Properties predicted by machine learning (not simulated directly).

Task: estimate the ML-r²SCAN shifted to the HSE06 gap result for YAl₂BTe₆ [No. 15].
Answer: birefringence at 589 nm 0.40

Q: What does ML-r²SCAN+rVV10 shifted to the HSE06 gap give for Rb2NaPaSe4 [P2/m]?
A: The birefringence at 589 nm is 0.36.